Estimates, from a fitted model

For each compound: ML-estimated polycrystalline shear modulus [GPa]; ML-estimated Debye temperature [K]; ML-estimated thermal conductivity [W m⁻¹ K⁻¹]
Sm₁.₉₅Y₀.₀₅Zr₂O₇ is 90, 514, 1.85
Ba2TiZn3O7 is 47, 375, 1.41
SnAuHf (F4̄3m) is 51, 238, 10.9
NaYbN3O3F7 is 10, 231, 1.21
Er₀.₆Tm₀.₄ is 28, 188, 9.7
Mo₇Ag₂S₂₂ is 17, 237, 2.61
MnFeS₈Mo₃ is 43, 344, 4.41
Mn₂TaPO₈ (P4₂/mnm) is 60, 463, 3.37